# Predictions of a model fitted to DFT (not calculations)

Calculations on the Ho-Be compound HoBe13 (space group Fm-3c, #226) with ML-DFT (r2SCAN) yield an ε′(633 nm) of 3.9.